Estimates, from a fitted model

# ML-estimated band-gap energy [electron volts]; ML-estimated thermal conductivity k [W/m·K]; ML-estimated atomic volume [Å^3]; ML-estimated melting point T_m [K]
HfSeO, 2.48 4.17 16.52 2099
Sb2Cu4I3, 1.51 1.10 26.5 814
CsGe0.34Hg0.66Br3, 1.92 0.300 36.0 705
H0.94Rb0.06DyO2, 5.40 2.66 11.52 1641
Ba2F2O3Ti, 3.49 2.13 16.07 1659
OPdS, 1.34 12.9 16.12 953
EuH8Na4O7, 3.29 2.47 10.60 730
ZrNiSn0.95Sb0.05, 0.48 8.4 19.02 1715
BiI0.6Br0.4, 0.15 0.58 36.7 636
Rb3MgNiB2H13, 4.40 1.19 12.87 720
Al4CdGaO22Y9, 5.54 3.31 13.34 2115
K2Dy4Ge2S11, 2.79 1.22 23.6 1451
AgLiSe2, 0.94 0.98 21.4 814
MnSm2Te4, 0.80 1.15 31.9 1536
Cd0.04Mg0.96Sb, 0.92 1.99 27.2 998
Cs2LiNdCo2O6 (Pbcm), 1.60 1.53 16.60 1437
AgGa0.6In0.4Se2, 1.55 0.67 25.6 1129
Tl2NiCo0.24C3.76N4 (P21/c), 2.83 1.75 18.86 680
ReS0.99O0.01Se, 1.32 13.4 18.54 1694
BaH4Mg, 3.51 3.55 13.68 1009
RbFeP1.8As0.2O7, 2.48 3.01 13.58 1227
CeHO, 2.05 3.99 14.18 2011
Cl2MoO4, 2.51 2.11 18.44 452
La0.67Ti3Bi3.33O12, 3.58 1.07 12.88 1456
MgIBr, 5.29 1.36 31.0 907
Sn3.75Si1.25Te7, 0.44 0.59 31.4 772
NaTb0.85Pr0.15Se2, 2.82 1.95 26.0 1647
Cd0.15Hg0.85Se, 0.55 0.75 28.1 1031
SrPdI2O7, 1.74 1.63 16.18 955
Y4Fe(SbS5)2, 1.00 1.12 21.8 1392
Cs2CdGeS4, 3.29 0.79 30.9 1117
PSe0.99S0.01, 2.43 2.25 26.3 589